Estimates for ideal, clean interfaces

We ran ML-r2SCAN+rVV10 on Pmmn Cu3Sn(100) on Pm-3m NbIr3(111) and found that its work of separation per unit area is 4.07 J/m2.
We ran ML-r2SCAN+rVV10 on cubic Lu₂Ti₂O₇(100) covered by monoclinic NbSb₂(20-1) (remark: this method failed a lab check: work of separation) and found that its work of separation per unit area is 0.81 J/m2.